Estimates from a network trained on simulations (not calculations)

We ran ML-r²SCAN on a-GeO₂-SnO₂-In₂O₃ (38.4 mol% SnO₂ and 16.3 mol% In₂O₃, balance GeO₂) (remark: a learned potential made the glass) and found that its zero-frequency dielectric constant is 12.5. When amorphous Zn55La45 oxide is calculated with ML-r²SCAN (remark: a learned potential made the glass), the zero-frequency dielectric constant is 19.7. We ran ML-r²SCAN on a-ZrO₂-HfO₂-Al₂O₃ (31.2 mol% HfO₂ and 7.5 mol% Al₂O₃, balance ZrO₂) (remark: a learned potential made the glass) and found that its zero-frequency dielectric constant is 20.5. When a-ZnO-Al₂O₃-SiO₂-SnO₂ (13 mol% SiO₂, 8.7 mol% Al₂O₃ and 4.3 mol% SnO₂, balance ZnO) is calculated with ML-r²SCAN (remark: a learned potential made the glass), the zero-frequency dielectric constant is 10.7.